ML estimates for possibly hypothetical materials (not first-principles results).

Compound	Symmetry	Case	Functional	net moment change [μ_B]
RuGe	P213	neutral Ru vacancy, Ru-rich	ML-r²SCAN	0.0
TlBiHfTiO₆	C2/m	neutral Ti-site vacancy (V_Ti), Ti-rich	ML-r²SCAN	2.0
Sr5Ge2N6	C2/m	neutral Ge vacancy, Ge-rich	ML-r²SCAN	0.0
NH4AlGeO4	I-4	neutral Ge vacancy, Ge-rich	ML-r²SCAN	0.0
Ba2TiMoO6	P-1	neutral Ba vacancy, Ba-rich	ML-r2SCAN+U	0.0
Mg7SrTi8O24	I4mm	neutral O vacancy, O-rich	ML-r²SCAN	0.0
Cu₂(PaO₄)(OH)	P1̄	neutral Cu-site vacancy (V_Cu), Cu-rich	ML-r²SCAN	1.0
Hf₅N₆	C2/m	neutral Hf-site vacancy (V_Hf), Hf-rich	ML-r²SCAN	0.0
MnZn₃	P4₂/mnm	neutral Zn-site vacancy (V_Zn), Zn-rich	ML-r²SCAN	0.3
Mg₂NiAg₂PdF₁₂	C2/c	neutral Mg-site vacancy (V_Mg), Mg-rich	ML-r2SCAN+U	0.9
Al4Ga2S9	P3121	neutral S vacancy, S-rich	ML-r2SCAN+rVV10	0.0
NiS₃	P1̄	neutral S-site vacancy (V_S), S-rich	ML-r2SCAN+rVV10	0.0
Tl₇Cu₃₆Te₂₂	Fm3̄m	neutral Tl-site vacancy (V_Tl), Tl-rich	ML-r2SCAN+rVV10	0.0
C7H8O2Nb	P21/c	neutral C vacancy, C-rich	ML-r2SCAN+rVV10	0.0
TlScO₂	R3̄m	neutral Sc-site vacancy (V_Sc), Sc-rich	ML-r²SCAN	1.8
Sn₂TiO₆	P4₂/mnm	neutral Sn-site vacancy (V_Sn), Sn-rich	ML-r2SCAN+U	0.0